Estimates from a network trained on simulations for known or invented materials (not first-principles results).

crystal & symmetry & case & method & defect formation enthalpy ΔH$_f$ [eV] \\
\hline
ScBi$_3$O$_6$ & P2$_1$/c & neutral O monovacancy ($\mathrm{V_{O}}$), in the oxygen-rich limit & ML-DFT-r2SCAN & 3.6 \\
Ga$_2$CaO$_4$ & Ama2 & neutral O monovacancy ($\mathrm{V_{O}}$), in the oxygen-rich limit & ML-DFT-r2SCAN & 4.0 \\
Ni$_2$CaO$_4$ & P2/c & neutral Ca monovacancy ($\mathrm{V_{Ca}}$), in the calcium-rich limit & ML-r²SCAN+U & 8.4 \\
AlK$_3$As$_2$ & P$\bar{1}$ & neutral As monovacancy ($\mathrm{V_{As}}$), in the arsenic-rich limit & ML-DFT-r2SCAN & 2.8 \\
Fe$_4$BC$_2$ & Cmcm & neutral B monovacancy ($\mathrm{V_{B}}$), in the boron-rich limit & ML-DFT-r2SCAN & 0.8 \\
Bi$_2$O$_3$ & Pnma & neutral O monovacancy ($\mathrm{V_{O}}$), in the oxygen-rich limit & ML-r²SCAN+rVV10 & 3.2 \\
Ba$_3$SiAl$_3$ & R3m & neutral Al monovacancy ($\mathrm{V_{Al}}$), in the aluminum-rich limit & ML-DFT-r2SCAN & 1.1 \\
Ga$_4$Zr$_3$ & R$\bar{3}$ & neutral Zr monovacancy ($\mathrm{V_{Zr}}$), in the zirconium-rich limit & ML-DFT-r2SCAN & 2.4 \\
Hf2Zr2Si9Mo17 & P4/mmm & neutral Mo vacancy, Mo-rich & ML-DFT-PBEsol & 1.4 \\
Y$_6$Si$_3$SeS$_2$ & C2/m & neutral S monovacancy ($\mathrm{V_{S}}$), in the sulfur-rich limit & ML-DFT-r2SCAN & 5.1 \\
Al5BO5 & R3 & neutral O vacancy, O-rich & ML-DFT-r2SCAN & 6.5 \\
RuCo$_8$I$_8$ & Fm$\bar{3}$m & neutral Co monovacancy ($\mathrm{V_{Co}}$), in the cobalt-rich limit & ML-DFT-r2SCAN & -0.1 \\